Machine-learning estimates, not calculations

Q: What does estimated HSE06 give for vanadium substituting for C neighboring Ge substituting for Si in 4H-carborundum?
A: The pairing energy (isolated defects minus complex) for Ge<sub>Si</sub><sup>×</sup> + vanadium<sub>C</sub><sup>•</sup> ⇌ (Ge<sub>Si</sub>–vanadium<sub>C</sub>)<sup>•</sup> is 0.19 eV.

Q: What does estimated HSE06 give for the Cu–Ba complex (Cu<sub>Al</sub>–Ba<sub>Al</sub>) in alpha-aluminium oxide?
A: The pairing energy (isolated defects minus complex) for Fermi level in the middle of the gap is 0.12 eV.

Task: estimate the estimated HSE06 result for the O–Bi complex (O<sub>i</sub>–Bi<sub>Ge</sub>) in diamond-cubic germanium in Fd-3m.
Answer: pairing energy (isolated defects minus complex) for neutral defects 0.01 eV

Q: What does surrogate HSE06 give for Al on Si's site next to interstitial H in alpha-quartz SiO2 in P3221?
A: The pairing energy (isolated defects minus complex) for Fermi level at the valence band maximum is 0.33 eV.

Q: What does ML-HSE06 give for the vacancy–C complex (V<sub>Ga</sub>–C<sub>Ga</sub>) in gallium(III) antimonide-I?
A: The pairing energy (isolated defects minus complex) for C<sub>Ga</sub><sup>•</sup> + V<sub>Ga</sub>′ ⇌ (C<sub>Ga</sub>–V<sub>Ga</sub>)<sup>×</sup> is 0.52 eV.

Task: estimate the ML-predicted HSE06 result for Ta on Hf's site next to Ti on Hf's site in HfO2 in Pca21.
Answer: pairing energy (isolated defects minus complex) for Ta<sub>Hf</sub><sup>•</sup> + Ti<sub>Hf</sub><sup>×</sup> ⇌ (Ta<sub>Hf</sub>–Ti<sub>Hf</sub>)<sup>•</sup> 0.15 eV

Q: What does ML-estimated HSE06 give for the Na–Zn complex (Na<sub>i</sub>–Zn<sub>Si</sub>) in diamond cubic elemental silicon in Fd-3m?
A: The pairing energy (isolated defects minus complex) for Zn<sub>Si</sub>′ + Na<sub>i</sub><sup>•</sup> ⇌ (Zn<sub>Si</sub>–Na<sub>i</sub>)<sup>×</sup> is 0.75 eV.

Task: estimate the surrogate HSE06 result for the vacancy–Sr complex (V<sub>Ga</sub>–Sr<sub>Ga</sub>) in β-gallia in C2/m.
Answer: pairing energy (isolated defects minus complex) for Fermi level at the conduction band minimum -0.39 eV